The numbers that follow are not calculations or measurements: all are machine-learned estimates of what the specified method would give. Some random noise has been added.

In the case of wurtzite GaN containing a single Te atom replacing N and one B atom in an interstitial position as nearest neighbours, the neutral-pair binding energy from ML-HSE06 is about -0.1 eV.
For the energy of segregation (dopant at the optimal interface site minus dopant in the semiconductor) for an interstitial Ta atom at the Si(001) face beneath a layer of La3In (remark: an idealized interface), the ML-r2SCAN value is about -1.74 eV.
Based on ML-r2SCAN+rVV10, the separation energy per unit area (after relaxation, impurity kept on the side that minimizes the energy) for the interface between Au(001) and rock salt-type NaF(001) containing an amount of P equivalent to 0.92 ML (remark: this method failed a lab check: a work of adhesion's change between two substrates) is estimated at 0.33 J/m².
ML-HSE06 puts the defect-pair binding energy (all species neutral, positive for attraction) for monolayer WS2 containing the Fe adatom and F on the S sublattice as nearest neighbours at 2.1 eV.
Here the pair binding energy (energy of the isolated neutral defects minus that of the neutral pair) for a single Nb atom replacing In directly beside Cl at a site normally held by P in InP (F-43m) is given by ML-HSE06 as about 0.4 eV.
The ML-HSE06 data give the binding energy (neutral pair relative to its separate neutral parts, positive if bound) for a complex of one H atom in place of a host N atom and substitutional O on the N site at nearest-neighbour separation in cubic BN as 3.2 eV.
This section concerns a vacancy with one P on neighbouring lattice sites in germanium with an interstitial vanadium atom attached, whose interstitial detachment energy (cost of moving the added interstitial far from the cluster, all species neutral) in ML-HSE06 is about 3.7 eV.
